Estimates from a network trained on simulations (not first-principles results):

## Ge2LiN3 (space group Cmc21, orthorhombic), V_{N} migration, ion charge: 2, path: the easiest
ML-HSE06 on a learned potential's paths results
migration barrier: 1.56 eV

## inverse Heusler CoFe2Ge, V_{Fe} migration, path: the easiest
ML-r²SCAN on a learned potential's paths results
migration barrier: 0.93 eV

## Bi2OS2 (space group P4/nmm, tetragonal), V_{Bi} migration, ion charge: 3, path: the easiest
ML-r²SCAN+rVV10 on a learned potential's paths results
migration barrier: 0.80 eV

## magnesium orthostannate (space group Pnma, orthorhombic), V_{Mg} migration, ion charge: 2, path: the easiest
ML-HSE06 on a learned potential's paths results
migration barrier: 0.88 eV

## Br4OPaRb (space group C2/m, monoclinic), migration of the Pa interstitial, ion charge: 2, path: the easiest
ML-r²SCAN+rVV10 on a learned potential's paths results
migration barrier: 1.31 eV

## N4SiSr4 (space group P-1, triclinic), V_{Si} migration, ion charge: 3, path: the easiest
ML-r²SCAN on a learned potential's paths results
migration barrier: 2.47 eV

## BiSi2Sr6 (space group Immm, orthorhombic), migration of the Sr interstitial, path: the easiest
ML-r²SCAN on a learned potential's paths results
migration barrier: 0.23 eV

## Bi2O4Sn (space group I4/mmm, tetragonal), V_{O} migration, path: the easiest
ML-r²SCAN on a learned potential's paths results
migration barrier: 0.53 eV

## BiSnTe2 (space group R-3m), Te migration by the vacancy mechanism, path: the easiest
ML-r²SCAN+rVV10 on a learned potential's paths results
migration barrier: 0.74 eV

## C4Sc5Zr (space group C2/m, monoclinic), V_{Zr} migration, path: the easiest
ML-r²SCAN on a learned potential's paths results
migration barrier: 3.42 eV

## scandium(III) sulfide (space group R-3c, rhombohedral), V_{S} migration, ion charge: -2, path: the easiest
ML-r²SCAN on a learned potential's paths results
migration barrier: 1.34 eV

## AlCuLu2 (space group P4/mmm, tetragonal), migration of the Cu interstitial, path: the easiest
ML-r²SCAN on a learned potential's paths results
migration barrier: 0.32 eV

## Ag4B4La (space group P42/nmc, tetragonal), V_{B} migration, path: the easiest
ML-r²SCAN on a learned potential's paths results
migration barrier: 1.67 eV

## Ca7NiO8 (space group P4/mmm), O migration by the vacancy mechanism, charge: -2, path: the easiest
ML-r²SCAN+U on a learned potential's paths results
migration barrier: 1.94 eV

## AlInP2 (space group P-4m2, tetragonal), V_{Al} migration, ion charge: 3, path: the easiest
ML-HSE06 on a learned potential's paths results
migration barrier: 2.10 eV

## FeS (space group Pm-3m), S migration by the interstitial mechanism, path: the easiest
ML-r²SCAN on a learned potential's paths results
migration barrier: 0.53 eV